Estimated by a model fitted to DFT

{"compound": "2H-MoS2", "system": "C_i–I_S center", "method": "surrogate HSE", "remark": "shallow levels aren't counted", "transition level ε(2+/+) measured from the VBM [eV]": 0.23}
{"compound": "θ-Al2O3", "space_group": "C2/m", "system": "C on O's site next to Hf on Al's site", "method": "surrogate HSE", "remark": "shallow levels aren't counted", "transition level ε(2+/+) measured from the VBM [eV]": 1.72}
{"compound": "cubic diamond (C)", "system": "Na_i–N_C center", "method": "ML-estimated HSE", "remark": "shallow levels aren't counted", "transition level ε(2+/+) measured from the VBM [eV]": 1.48}
{"compound": "4H-SiC", "space_group": "P6_3mc", "system": "V_Si–Y_Si center", "method": "surrogate HSE", "remark": "shallow levels aren't counted", "transition level ε(2-/3-) measured from the VBM [eV]": 2.65}
{"compound": "diamond cubic Si", "space_group": "Fd-3m", "system": "Se on Si's site next to interstitial Li", "method": "surrogate HSE", "remark": "shallow levels aren't counted", "transition level ε(+/0) measured from the VBM [eV]": 1.09}
{"compound": "tungstenite (WS2)", "space_group": "P6_3/mmc", "system": "K_i–Zn_W center", "method": "ML-estimated HSE", "remark": "shallow levels aren't counted", "transition level ε(-/2-) measured from the VBM [eV]": 0.76}
{"compound": "monoclinic ordered Hf0.5Zr0.5O2", "space_group": "Pc", "system": "Na_Zr–Ca_Zr center, ordered alloy", "method": "surrogate HSE", "remark": "shallow levels aren't counted", "transition level ε(3-/5-) measured from the VBM [eV]": 2.1}
{"compound": "monoclinic HfO2", "space_group": "P2_1/c", "system": "La_Hf–Fe_Hf center", "method": "ML-estimated HSE", "remark": "shallow levels aren't counted", "transition level ε(2-/3-) measured from the VBM [eV]": 3.68}
{"compound": "beta-Ga2O3", "space_group": "C2/m", "system": "F_i–Mo_Ga center", "method": "ML-HSE", "remark": "shallow levels aren't counted", "transition level ε(0/-) measured from the VBM [eV]": 3.62}
{"compound": "c-BN", "system": "Mn_i–Si_B center", "method": "ML-HSE", "remark": "shallow levels aren't counted", "transition level ε(3+/2+) measured from the VBM [eV]": 1.44}
{"compound": "rutile GeO2", "space_group": "P42/mnm", "system": "As on Ge's site next to S on O's site", "method": "surrogate HSE", "remark": "shallow levels aren't counted", "transition level ε(+/-) measured from the VBM [eV]": 3.44}
{"compound": "bixbyite In2O3", "system": "Nb_In–N_O center", "method": "surrogate HSE", "remark": "shallow levels aren't counted", "transition level ε(3+/+) measured from the VBM [eV]": 0.95}
{"compound": "wurtzite GaN", "space_group": "P63mc", "system": "Sn on Ga's site next to interstitial Mn", "method": "ML-estimated HSE", "remark": "shallow levels aren't counted", "transition level ε(3+/2+) measured from the VBM [eV]": 1}
{"compound": "cubic Cu2O", "space_group": "Pn-3m", "system": "Na_Cu–Mn_Cu center", "method": "ML-HSE", "remark": "shallow levels aren't counted", "transition level ε(+/0) measured from the VBM [eV]": 1.52}
{"compound": "wurtzite AlN", "system": "W_Al–Te_N center", "method": "estimated HSE", "remark": "shallow levels aren't counted", "transition level ε(3+/2+) measured from the VBM [eV]": 1.74}
{"compound": "zincite (ZnO)", "system": "N_i–K_i center", "method": "ML-estimated HSE", "remark": "shallow levels aren't counted", "transition level ε(+/0) measured from the VBM [eV]": 1.14}
{"compound": "β-Si3N4", "space_group": "P6_3/m", "system": "Zr_Si–S_N center", "method": "ML-HSE", "remark": "shallow levels aren't counted", "transition level ε(-/2-) measured from the VBM [eV]": 5.25}
{"compound": "ZrSiO4", "space_group": "I41/amd", "system": "Zn on Zr's site next to interstitial H", "method": "ML-predicted HSE", "remark": "shallow levels aren't counted", "transition level ε(0/-) measured from the VBM [eV]": 0.81}
{"compound": "α-SnO", "space_group": "P4/nmm", "system": "H_i–W_Sn center", "method": "ML-HSE", "remark": "shallow levels aren't counted", "transition level ε(3+/+) measured from the VBM [eV]": 0.19}
{"compound": "A-La2O3", "system": "Si_La–C_La center", "method": "ML-predicted HSE", "remark": "shallow levels aren't counted", "transition level ε(0/2-) measured from the VBM [eV]": 3.99}
{"compound": "cubic CdTe", "system": "Li_i–V_Cd center", "method": "ML-estimated HSE", "remark": "shallow levels aren't counted", "transition level ε(+/-) measured from the VBM [eV]": 0.22}
{"compound": "monoclinic ZnGaInO4", "space_group": "P2/m", "system": "Zr_Zn–Nb_Zn center, ordered alloy", "method": "surrogate HSE", "remark": "shallow levels aren't counted", "transition level ε(3+/2+) measured from the VBM [eV]": 2.86}
{"compound": "bixbyite Sc2O3", "system": "V_Sc–As_O center", "method": "estimated HSE", "remark": "shallow levels aren't counted", "transition level ε(3-/4-) measured from the VBM [eV]": 4.07}
{"compound": "zinc-blende GaSb", "system": "F_i–La_Ga center", "method": "surrogate HSE", "remark": "shallow levels aren't counted", "transition level ε(+/-) measured from the VBM [eV]": 0.06}